Formula	Space group	Functional	Result
InSi2Ag2P3O14	R-3c	ML-r2SCAN	mean linear thermal expansion at 300 K 5.2 ppm/K
TlFe3SnPd3	P4mm	ML-r2SCAN	mean linear thermal expansion at 300 K 17.9 ppm/K
Cs<sub>2</sub>H<sub>6</sub>TeO<sub>6</sub>Cl<sub>2</sub>	P2<sub>1</sub>/c, no. 14	ML-r²SCAN, quasi-harmonic to first order	mean linear thermal expansion at 300 K by r2SCAN 26.5 10⁻⁶/K
La2Y2Mg2CuN2	P-6m2	ML-r²SCAN, quasi-harmonic to first order	mean linear thermal expansion at 300 K by r2SCAN 12.0 10⁻⁶/K
Hf<sub>8</sub>SnSi<sub>7</sub>	P-1, no. 2	ML-r²SCAN, quasi-harmonic to first order	mean linear thermal expansion at 300 K by r2SCAN 7.9 10⁻⁶/K
AuCuAl<sub>2</sub>Te<sub>4</sub>	I-4, no. 82	ML-r²SCAN+rVV10	mean linear thermal expansion at 300 K 8.0 ppm/K
NdGaSb<sub>2</sub>	I-42d, no. 122	ML-r²SCAN+rVV10	mean linear thermal expansion at 300 K 13.1 ppm/K
Sc2WO6	Pmn21	ML-r²SCAN, quasi-harmonic to first order	mean linear thermal expansion at 300 K by r2SCAN 5.5 10⁻⁶/K